Surrogate-model predictions

With ML-r2SCAN+rVV10, we obtain for the PdGa(110)/YB6(110) interface a work of separation per unit area of 2.29 J m⁻². Calculations on the NbRu(101)/FeNi(001) interface with ML-r2SCAN+rVV10 yield a work of separation per unit area of 5 J m⁻². With ML-r2SCAN+rVV10, we obtain for the ScAl3(110)/Tc(0001) interface a work of separation per unit area of 3.68 J m⁻². Calculations on the TaSb2(001)/InGaSb2(100) [zincblende (110)] interface with ML-r2SCAN+rVV10 (remark: this method failed a lab check: work of separation) yield a work of separation per unit area of 1.5 J m⁻². With ML-r2SCAN+rVV10, we obtain for the Mo2C(101)/HgIn(10-14) interface a work of separation per unit area of 2.73 J m⁻². With ML-r2SCAN+rVV10, we obtain for P-6m2 ZrTe(10-11) on Pm-3m YbIn(111) a work of separation per unit area of 1.99 J m⁻². With ML-r2SCAN+rVV10, we obtain for the Mo3Ga(111)/BaSiF6(11-20) interface (remark: this method failed a lab check: work of separation) a work of separation per unit area of 0.59 J m⁻². Calculations on the LiZnN(110)/NaO(10-10) interface with ML-r2SCAN+rVV10 yield a work of separation per unit area of 1.37 J m⁻². With ML-r2SCAN+rVV10, we obtain for the TaC(100)/TiW(100) [bcc (100)] interface a work of separation per unit area of 5.2 J m⁻². With ML-r2SCAN+rVV10, we obtain for the WSi2(001)/Na(111) interface a work of separation per unit area of 1.6 J m⁻². With ML-r2SCAN+rVV10, we obtain for Pm-3m HfIr3(110) on Pnma TiB(001) a work of separation per unit area of 5.53 J m⁻². With ML-r2SCAN+rVV10, we obtain for the monoclinic Al2O3(100)/MnF2(100) interface a work of separation per unit area of 0.58 J m⁻². With ML-r2SCAN+rVV10, we obtain for the Bi4Se3(0001)/rhombohedral Al2O3(0001) interface (remark: this method failed a lab check: work of separation) a work of separation per unit area of 0.54 J m⁻². With ML-r2SCAN+rVV10, we obtain for the HfW2(110)/cubic GaN(110) interface (remark: this method failed a lab check: work of separation) a work of separation per unit area of 3.98 J m⁻². With ML-r2SCAN+rVV10, we obtain for P6/mmm LaCu2(10-10) on Pm-3m NiAl(110) a work of separation per unit area of 2.73 J m⁻². Calculations on the Nb3B2(111)/Co2Si(101) interface with ML-r2SCAN+rVV10 yield a work of separation per unit area of 5.05 J m⁻². Calculations on the Ti2AlN(0001)/ThP(100) interface with ML-r2SCAN+rVV10 yield a work of separation per unit area of 2.93 J m⁻². Calculations on the Pt2Si(112)/Cu3Sn(001) interface with ML-r2SCAN+rVV10 yield a work of separation per unit area of 2.18 J m⁻². With ML-r2SCAN+rVV10, we obtain for the Zn3P2(001)/tetragonal BaTiO3(100) interface a work of separation per unit area of 0.98 J m⁻². With ML-r2SCAN+rVV10, we obtain for Zn(0001) on TaN-ended Ta2N(11−21) (ε-Fe2N structure) (remark: this method has passed no lab check, and failed one on pairs that react) an interface separation energy of 2.56 J m⁻². Calculations on the HfPdSn(100)/AgLaOS(001) interface with ML-r2SCAN+rVV10 yield a work of separation per unit area of 2.14 J m⁻². Calculations on I41md TaAs(101) on P4/mbm Mo3B2(201) with ML-r2SCAN+rVV10 yield a work of separation per unit area of 3.68 J m⁻². Calculations on Pnma Ni2Si(100) on Fm-3m Co(100) with ML-r2SCAN+rVV10 yield a work of separation per unit area of 4.13 J m⁻². With ML-r2SCAN+rVV10, we obtain for P-3m1 Ag2F(01-11) on F-43m NiMnSb(110) a work of separation per unit area of 1.77 J m⁻². With ML-r2SCAN+rVV10, we obtain for Os(0001)/ZrC(110) (remark: this method has passed no lab check, and failed one on pairs that react) an interface separation energy of 4.8 J m⁻². With ML-r2SCAN+rVV10, we obtain for P6222 NbSi2(10-10) on Pm-3m Ba3SnO(110) a work of separation per unit area of 1.57 J m⁻². With ML-r2SCAN+rVV10, we obtain for the YGe(001)/Pb2O3(100) interface (remark: this method failed a lab check: work of separation) a work of separation per unit area of 2.17 J m⁻². With ML-r2SCAN+rVV10, we obtain for the hexagonal Co(10-10)/SrSn(001) interface a work of separation per unit area of 1.84 J m⁻². With ML-r2SCAN+rVV10, we obtain for Fd-3m LuIr2(111) on Cmcm ZrGe2(010) a work of separation per unit area of 3.82 J m⁻². With ML-r2SCAN+rVV10, we obtain for the NbSe3(001)/NiSi(001) interface a work of separation per unit area of 1.82 J m⁻². With ML-r2SCAN+rVV10, we obtain for Fm-3m Rh(100) on P6222 NbGe2(0001) a work of separation per unit area of 4.73 J m⁻². Calculations on Tl(0001)/Si-terminated W5Si3(110) with ML-r2SCAN+rVV10 (remark: this method has passed no lab check, and failed one on pairs that react) yield an interface separation energy of 1.17 J m⁻².